melt-quenched amorphous Ge86Sb14 by an ML model of a learned potential → ρ 5.07 g/cm³
I4/mcm W5Si3(100) on C2/m Gd3BiO3(001) by ML-r²SCAN+rVV10 with HSE06 band edges (remark: this method failed a lab check; 4f levels left out) → E_c − E_F at the interface 0.91 eV
amorphous SiO2/HfO2 with an oxide layer of 50% Tb and 50% Sc by ML-r2SCAN meta-GGA (remark: a learned potential made the glass; this method failed a lab check; the HfO2 is largely crystalline) → threshold voltage shift -0.286 V
Ti5Al2N8H2 (I4_1/amd) by ML-HSE06 hybrid DFT → estimated E_g 0.00 eV
amorphous Ni67La18Ca15 oxide by ML-r²SCAN+rVV10 (remark: a learned potential made the glass) → E-modulus 84 GPa
Zr-Sn-Rh-W compound Zr2Sn5Rh5W (Fmmm), (111)-oriented surface by ML-r2SCAN meta-GGA → WF 4.35 eV
crystalline FeTi on a-HfO2 by ML-r2SCAN meta-GGA (remark: a learned potential made the glass; this method failed a lab check) → eWF 3.75 eV
cubic Li2S(110)/trigonal SiO2(10-10) interface by ML-r²SCAN+rVV10 (remark: this method failed a lab check) → work per unit area to separate the interface into two free surfaces 1.99 J/m2
Sr2CaSi2O7 (P-421m), (110) surface, from the bulk band edges by ML-HSE06 hybrid DFT → ionization potential 6.60 eV
C13H8AuN3S2 (C2), vacancy on the carbon sublattice (VC), growth conditions most conducive to defect formation by ML-r²SCAN with HSE06 band edges (remark: further charges may be stable) → formation energy (E_F = E_g/2) 0.76 eV
amorphous Si44Ge13S43 by an ML model of a learned potential → ρ 2.49 g/cm³
YSc3O6 (Pmc21) by ML-r2SCAN meta-GGA → B_0 179 GPa